Machine-learning estimates, not calculations

Crystal & Functional & Work of separation [J m-2] \\
\hline
P-31c Ti3O(0001) on Fd-3m MgCu2(111) & ML-r2SCAN+rVV10 & 4.3 \\